Estimates, from a fitted model

Columns: ML-estimated enthalpy of formation ΔH_f [eV/at.]; ML-estimated bulk modulus [GPa]
NaBeF3: -3.38 39.6
YbPd5: -0.45 148
Fe0.9898Ni0.0202Se: -0.35 32.2
K3Re3P8: -0.39 38.5
PrMn2: -0.04 61
CeZr2: -0.07 55
Ce3P2 (space group P4/mbm): -1.39 67
HfF2: -3.06 101
Na2Mo6W2Se17: -0.72 57
LiBrO3: -0.74 30.4
La2Er3GaSe3O15: -2.69 96
Ca12Ce: -0.04 18.7
Rb2Li0.5Na0.5AsO4: -2.00 38.2
Cd2Os: 0.22 114
Se2Br: -0.13 13.1
TiMnB (space group P-62m): -0.66 200